Learned estimates of DFT results for real and hypothetical materials

Task: estimate the ML-DFT-r2SCAN result for B2 Lu1 O6 Rb3 (P-3m1).
Answer: electron effective mass m* 0.54 m0

Q: What does ML-DFT-r2SCAN give for Ag2 Mo3 O12 Se1 (P2_1/c)?
A: The electron effective mass m* is 4.8 m0.